Values estimated by a neural network for real and hypothetical materials (not calculations).

Task: estimate the ML-r²SCAN result for Cu16Rh7Zr6 (Fm-3m).
Answer: C44 70.7 GPa

Q: What does ML-r²SCAN give for BaMgPd4In2 (R-3m)?
A: The C44 is 15.5 GPa.

Task: estimate the ML-r²SCAN result for Mn2AgZn9 (P4/mmm).
Answer: C44 61.9 GPa

Q: What does ML-r²SCAN give for Ca4Zn3Cu2Ge3Pt8 (P4/mmm)?
A: The C44 is 44.0 GPa.

Task: estimate the ML-r²SCAN result for Au4Ag8Sc3Y6 (P-6).
Answer: C44 31.3 GPa

Task: estimate the ML-r²SCAN result for Ca4Si7 (C2/m).
Answer: C44 39.3 GPa

Q: What does ML-r²SCAN give for SnAg2K2S4 (Fddd)?
A: The C44 is 8.8 GPa.

Q: What does ML-r²SCAN give for HoHf2N2 (R-3m)?
A: The C44 is 108.7 GPa.

Q: What does ML-r²SCAN+rVV10 give for RhLa6Sb2 (Amm2)?
A: The C44 is 25.4 GPa.

Task: estimate the ML-r²SCAN result for GaPd4La2Si3 (P-4m2).
Answer: C44 59.9 GPa

Q: What does ML-r²SCAN give for Sn4Y2CaGe2 (C2/m)?
A: The C44 is 28.4 GPa.

Q: What does ML-r²SCAN+U give for AgMgP2O8 (P-3)?
A: The C44 is 40.8 GPa.

Q: What does ML-r²SCAN give for AgTi2MgSr6Ba6 (I4/mmm)?
A: The C44 is 7.9 GPa.

Q: What does ML-r²SCAN+rVV10 give for PbBi3S6 (Cmc21)?
A: The C44 is 12.2 GPa.

Q: What does ML-r²SCAN give for Ca2Ni2Al (Immm)?
A: The C44 is 23.4 GPa.

Task: estimate the ML-r²SCAN result for Zn4Ra3O7 (Immm).
Answer: C44 40.2 GPa